Estimates, from a fitted model

As3Cd3K2 is described by an ML-estimated Debye temperature of 209 K.

Bear in mind that SrNi2As1.67H0.33 has an ML-estimated θ_D of 260 K.

Recall: the ML-estimated volume per atom of Cl6CoRb4 is 31.0 Å³.

LaMn2 has an ML-estimated incompressibility of 69 GPa.

The accepted ML-estimated coefficient of linear thermal expansion of La4Mg2.75Be0.25O9.78 is 11.4 10⁻⁶/K.

Nd2Mn3Ag9P7 [P-6] has an ML-estimated average atomic volume of 17.8 Å³.

- BaHfN1.92O0.08: ML-estimated forbidden gap ~ 2.14 eV

<!-- Cu2ZnSn0.33Ge0.67S4 ML-estimated band gap energy: 2.3 eV -->

The ML-estimated shear modulus of B2F17Li3Mg3Rb2 is of order 24.3 GPa.

For C2Li2Pd, the room-temperature ML-estimated direct gap E_g^d is 1.31 electronvolts.

Right, the ML-estimated Debye θ of Sr2CdSe0.88W0.12O6 is 341 kelvin.

The ML-estimated formation enthalpy of bromine monofluoride (BrF) is -0.54 eV atom⁻¹ (room temperature).